Machine-learning estimates, not calculations

1. Si, gold–aluminum defect pair (Au$_{Si}$–Al$_{Si}$): surrogate HSE06 binding energy of the complex for (Al$_{Si}$-Au$_{Si}$) (q = -1) formed from Al$_{Si}$ (q = -1) + Au$_{Si}$ (q = 0) (energy released on pairing) 0.71 eV
2. monoclinic HfO$_{2}$ in P2$_{1}$/c, lithium–copper defect pair (Li$_{i}$–Cu$_{i}$): estimated HSE06 binding energy of the complex for (Cu$_{i}$-Li$_{i}$) (q = +3) formed from Cu$_{i}$ (q = +2) + Li$_{i}$ (q = +1) (energy released on pairing) -0.28 eV
3. 3C-SiC in F$\bar{4}$3m, titanium diffusing interstitially, net charge 0: estimated r2SCAN migration barrier 2.27 eV
4. InP, hydrogen–gallium defect pair (H$_{i}$–Ga$_{In}$): ML-estimated HSE06 (remark: shallow levels aren't counted) transition level ε(1+/1-) measured from the VBM 1.33 eV
5. cubic CaF$_{2}$, zinc–hafnium defect pair (Zn$_{Ca}$–Hf$_{Ca}$): ML-HSE06 binding energy of the complex for (Hf$_{Ca}$-Zn$_{Ca}$) (q = -2) formed from Hf$_{Ca}$ (q = 0) + Zn$_{Ca}$ (q = -2) (energy released on pairing) 0.67 eV
6. zinc-blende CdTe in F-43m, Be on Cd's site next to interstitial Be: ML-HSE06 (remark: shallow levels aren't counted) transition level ε(2+/0) measured down from the CBM 0.11 eV
7. rutile SnO2 in P42/mnm, Be on Sn's site next to F on O's site: surrogate HSE06 binding energy of the complex for (Be$_{Sn}$-F$_{O}$) (q = +1) formed from Be$_{Sn}$ (q = 0) + F$_{O}$ (q = +1) (energy released on pairing) 0.86 eV
8. bixbyite In$_{2}$O$_{3}$ in Ia$\bar{3}$, iron–nitrogen defect pair (Fe$_{i}$–N$_{O}$): ML-HSE06 binding energy of the complex for neutral defects (energy released on pairing) 1.44 eV
9. tetragonal SrTiO$_{3}$, nitrogen–cadmium defect pair (N$_{i}$–Cd$_{Sr}$): ML-HSE06 binding energy of the complex for (Cd$_{Sr}$-N$_{i}$) (q = +2) formed from Cd$_{Sr}$ (q = 0) + N$_{i}$ (q = +2) (energy released on pairing) 0.47 eV
10. alpha-quartz SiO$_{2}$ in P3$_{2}$21, phosphorus–nitrogen defect pair (P$_{O}$–N$_{O}$): ML-HSE06 binding energy of the complex for (N$_{O}$-P$_{O}$) (q = +3) formed from N$_{O}$ (q = +1) + P$_{O}$ (q = +2) (energy released on pairing) 2.66 eV
11. tetragonal ZrO$_{2}$ in P4$_{2}$/nmc, tantalum diffusing interstitially, doubly positive: estimated HSE06 migration barrier 2.32 eV
12. GaN, defect pair of the vanadium interstitial and a lithium atom occupying a gallium lattice site: ML-HSE06 binding energy of the complex for E$_{F}$ at midgap (energy released on pairing) 3.99 eV
13. cubic diamond (C), lithium–sulfur defect pair (Li$_{i}$–S$_{C}$): ML-HSE06 binding energy of the complex for (S$_{C}$-Li$_{i}$) (q = -1) formed from S$_{C}$ (q = 0) + Li$_{i}$ (q = -1) (energy released on pairing) 3.15 eV
14. Ge, palladium diffusing interstitially, doubly positive: ML-estimated HSE06 migration barrier 0.49 eV
15. HfZrO$_{4}$ in Pc, zinc–sodium defect pair (Zn$_{Hf}$–Na$_{Zr}$), modeled as an ordered alloy: ML-estimated HSE06 binding energy of the complex for (Na$_{Zr}$-Zn$_{Hf}$) (q = +1) formed from Na$_{Zr}$ (q = +1) + Zn$_{Hf}$ (q = 0) (energy released on pairing) 1.32 eV
16. zinc-blende GaP in F-43m, La on Ga's site next to Re on Ga's site: ML-predicted HSE06 (remark: shallow levels aren't counted) transition level ε(2+/1+) measured from the VBM 0.44 eV
17. zircon (ZrSiO$_{4}$), copper–lithium defect pair (Cu$_{i}$–Li$_{Si}$): ML-HSE06 binding energy of the complex for (Li$_{Si}$-Cu$_{i}$) (q = -1) formed from Li$_{Si}$ (q = -2) + Cu$_{i}$ (q = +1) (energy released on pairing) 3.26 eV
18. alpha-quartz GeO$_{2}$ in P3$_{1}$21, sulfur–magnesium defect pair (S$_{O}$–Mg$_{Ge}$): estimated HSE06 binding energy of the complex for (Mg$_{Ge}$-S$_{O}$) (q = -2) formed from Mg$_{Ge}$ (q = -2) + S$_{O}$ (q = 0) (energy released on pairing) 0.48 eV
19. rhombohedral LiTaO$_{3}$ in R3c, bromine diffusing interstitially, singly positive: ML-estimated r2SCAN migration barrier 1.15 eV
20. 2H-WS2 in P63/mmc, C on S's site next to Ca on W's site: ML-HSE06 binding energy of the complex for (C$_{S}$-Ca$_{W}$) (q = +1) formed from C$_{S}$ (q = 0) + Ca$_{W}$ (q = 0) + h⁺ (energy released on pairing) 1.32 eV
21. β-Ga2O3 in C2/m, Li on Ga's site next to interstitial O: ML-predicted HSE06 (remark: shallow levels aren't counted) transition level ε(1-/2-) measured from the VBM 2.6 eV
22. anatase TiO$_{2}$, strontium–lutetium defect pair (Sr$_{Ti}$–Lu$_{Ti}$): estimated HSE06 binding energy of the complex for (Lu$_{Ti}$-Sr$_{Ti}$) (q = 0) formed from Lu$_{Ti}$ (q = 0) + Sr$_{Ti}$ (q = 0) (energy released on pairing) 0.26 eV
23. corundum (Al$_{2}$O$_{3}$), tin–rhenium defect pair (Sn$_{Al}$–Re$_{Al}$): ML-estimated HSE06 binding energy of the complex for (Re$_{Al}$-Sn$_{Al}$) (q = +2) formed from Re$_{Al}$ (q = +1) + Sn$_{Al}$ (q = +1) (energy released on pairing) -0.33 eV
24. molybdenite (MoS$_{2}$) in P6$_{3}$/mmc, yttrium–carbon defect pair (Y$_{Mo}$–C$_{Mo}$): estimated HSE06 binding energy of the complex for (C$_{Mo}$-Y$_{Mo}$) (q = -3) formed from C$_{Mo}$ (q = -1) + Y$_{Mo}$ (q = -2) (energy released on pairing) 0.4 eV